Task: estimate the ML-HSE06 result for the (010) surface of Te2VO4 (Pbam, orthorhombic) (from the bulk band edges).
Answer: IP 5.1 eV

Q: What does ML-r²SCAN give for the (001) surface of Au2Na2P2S6 (C2, monoclinic) (from the bulk band edges)?
A: The IP is 5.3 eV.

Task: estimate the ML-HSE06 result for the (101) surface of Li2AgCuS2 (lithium silver copper sulfide) (Ibam, orthorhombic) (from the bulk band edges).
Answer: IP 5.1 eV

Q: What does ML-HSE06 give for the (2-1-12) surface of CsTlZrF6 (cesium thallium zirconium fluoride) (P312, trigonal) (from the bulk band edges)?
A: The IP is 7.8 eV.

Q: What does ML-HSE06 give for the (311) surface of Rb2HgZnF6 (rubidium mercury zinc fluoride) (Fm-3m, cubic) (from the bulk band edges)?
A: The IP is 7.1 eV.

Q: What does ML-HSE06 give for the (20-25) surface of BaP2TeO8 (R32, rhombohedral) (from the bulk band edges)?
A: The IP is 7.3 eV.

Q: What does ML-HSE06 give for the (010) surface of AcAgMo2O8 (C2/m) (from the bulk band edges)?
A: The IP is 7.1 eV.

Task: estimate the ML-r2SCAN+rVV10 result for the (120) surface of Cs2HfBi2 intermetallic (Ibam, orthorhombic) (from the bulk band edges).
Answer: IP 2.4 eV